Machine-learning estimates for known or invented materials

(100) ScSnO3F surface in P21/c, #14 | ML-r2SCAN | ionization energy 7.80 eV
Ga4Sc2O9 in P-3c1 | ML-r2SCAN+rVV10 | formation energy per atom -2.69 eV/atom
Al0.5Ge0.35Sc0.08Ta0.07O1.745 glass | ML-r2SCAN (remark: a learned potential made the glass) | predicted band gap including tail states 3.87 eV
ZnCdS (Zn content 50%)/AlPSb (Sb content 31.25%) interface (substrate: GaAs(001)) | ML-HSE06 + SOC (remark: this method failed a lab check) | conduction band offset of AlP0.6875Sb0.3125 with respect to Zn0.5Cd0.5S 0.34 eV
TaOAt2 in C2/m, #12, native At interstitial (At_{i}) | ML-r2SCAN with HSE06 band edges (remark: further charges may be stable) | donor level (0/+1) above Ev 0.82 eV
ZnInAlTe4 in I-4 | an ML model of an optimally tuned hybrid with spin-orbit coupling | predicted bandgap 2.05 eV
LiLa4CoO8 in Cmmm, #65 | ML-r2SCAN+U+rVV10 | rigidity modulus 82 GPa
(011) TiVMn surface in Amm2, #38 | ML-BEEF-vdW, on RPBE's structures | ΔE_CO* (BEEF-vdW) -2.93 eV